{"formula": "amorphous Zr62Al26Nb12 oxide", "xc": "ML-r²SCAN", "remark": "a learned potential made the glass", "static dielectric constant": 20.1}
{"formula": "HfTi₂Ga₃Ni₃Pd₃", "sg": "Aea2, No. 41", "xc": "ML-r²SCAN", "estimated band gap [eV]": 0.00}
{"formula": "Zn₂MoO₅", "sg": "Cmcm, No. 63", "xc": "ML-r²SCAN", "electronic permittivity": 4.75}
{"formula": "amorphous Ta₂O₅-TiO₂-SiO₂-Sc₂O₃ (26.1 mol% SiO₂, 23.5 mol% Ta₂O₅ and 7.2 mol% Sc₂O₃, balance TiO₂)", "xc": "ML-r²SCAN+rVV10", "remark": "a learned potential made the glass", "Young's modulus [GPa]": 94}